Rough figures, taken from calculations and perturbed at random

| Crystal | Space group | Case | Functional | Remark | Result |
|---|---|---|---|---|---|
| wurtzite ZnO | - | Li–vacancy defect pair (Li_Zn–V_O) | approximate hybrid DFT (HSE06) | a level of Li_Zn(0) may be missing; Li_Zn probably holds its hole too weakly here | binding energy (positive if they attract) (Fermi level at the valence band's top) 1.21 eV |
| HfSiO4 | I41/amd | Al on Si's site next to F on O's site | approximate hybrid DFT (HSE06) | Al_Si–F_O(-2) has rearranged away from the named sites; the host may rearrange around Al_Si–F_O(-2) | transition level above valence band (0/-2) 6.91 eV |